Approximate values: calculated results with some random noise added.

Approximate r²SCAN+rVV10 with HSE06 band edges predicts the conduction-band offset (film minus the substrate) for P4/nmm LiOH (001) on an I4/mmm Ba₂ZrS₄ (001) substrate to be about 2.5 eV.
If approximate r²SCAN+rVV10 with HSE06 band edges is used for Pnma SrH₂ (001) on a P4mm PbTiO₃ (100) substrate, the resulting conduction-band offset (film minus the substrate) is about 1.82 eV.
The approximate r²SCAN+rVV10 with HSE06 band edges functional places the conduction-band offset (film minus the substrate) for P63mc CdS(10-10) on I4/mmm Ca4As2O(101) at about -1.21 eV.
With the approximate r²SCAN+rVV10 with HSE06 band edges functional, the conduction-band offset (film minus the substrate) for P-4m2 AlGaAs2(100) [zincblende (110)] on R-3m Ba3V2O8(01-12) works out to 0.8 eV.
Approximate r²SCAN+rVV10 with HSE06 band edges conduction-band offset (film minus the substrate) for Amm2 BaTiO₃ (100) on an I4/mmm Ca₄As₂O (001) substrate: -1.7 eV.
For P-4m2 AlGaAs2(100) [zincblende (110)] on Pnma GdScO3(001) (remark: 4f levels left out), we find the approximate r²SCAN+rVV10 with HSE06 band edges conduction-band offset (film minus the substrate) to be about -2.2 eV.
